These calculated values have been blurred a little, so none is exact.

For the In$_{0.5}$Ga$_{0.5}$As$_{0.625}$Sb$_{0.375}$/GaSb interface, (001) orientation, at the in-plane lattice constant of GaSb, we find the approximate HSE06 + SOC electron barrier from the first layer into the second to be 0.54 eV.
The approximate r2SCAN+rVV10 with HSE06 band edges functional places the hole barrier for P-3m1 Ag2F(01-11) on P-3m1 MgBr2(0001) (remark: this method failed a lab check: a barrier's change between two metals on one substrate) at about 3.96 eV.
Within the approximate HSE06 hybrid DFT approximation, the binding energy (positive if they attract) (between neutral defects) for a nearest-neighbor As$_\text{N}$–H$_\text{i}$ pair in alpha-GaN takes the value about -0.08 eV.
The approximate r2SCAN with HSE06 band edges prediction for the hole barrier of a HfGe$_{2}$/AlN(000$\bar{1}$) stack (remark: this method failed its lab check) is 2.61 eV.
The predicted transition level below conduction band (0/-1) for a pair made of vanadium at the silicon position and the silicon vacancy in 4H-SiC (remark: vanadium_Si–v_Si(0) can rearrange into a lower defect; vanadium_Si–v_Si can rearrange into a lower defect), using approximate HSE06 hybrid DFT, is 1.52 eV.
As for a nearest-neighbor V$_\text{O}$–V$_\text{O}$ pair in rutile SnO$_{2}$ (#136) (remark: v_O–v_O(+4) may not be converged), the metastable transition level above valence band (+4/+3) with approximate HSE06 hybrid DFT comes out at about 1.83 eV.
According to approximate HSE06 hybrid DFT, the binding energy (positive if they attract) (between neutral defects) for a nearest-neighbor Pt$_\text{Si}$–Te$_\text{Si}$ pair in diamond cubic Si (#227) equals about 2.0 eV.
Approximate HSE06 hybrid DFT predicts the transition level below conduction band (+3/0) for Ga on As's site next to Mg on Ga's site in zinc-blende GaAs (F-43m) to be 1.1 eV.
In approximate HSE06 hybrid DFT, the top of the highest hop in which the guest moves associated with C migration by the vacancy mechanism in ZnO (P63mc, wurtzite, on O's site, paired with a vacancy of O, charge 0) is 1.03 eV.
The approximate HSE06 hybrid DFT data give the transition level below conduction band (-1/-2) for Zr on Si's site in β-Si3N4 (P63/m) (remark: some electrons of Zr_Si(-2) may be the host's own) as 1.1 eV.
If approximate PBE0 is used for a nearest-neighbor B$_\text{Be}$–V$_\text{Be}$ pair in wurtzite BeO, the resulting transition level above valence band (-1/-3) is about 8.7 eV.
The approximate HSE06 hybrid DFT transition level below conduction band (+2/+1) for a nearest-neighbor Sr$_\text{Hf}$–Y$_\text{Hf}$ pair in monoclinic HfZrO$_{4}$ (#7, an ordered alloy) (remark: the host may rearrange around Sr_Hf–Y_Hf(+2); the host may rearrange around Sr_Hf–Y_Hf(+1)) is 5.05 eV.
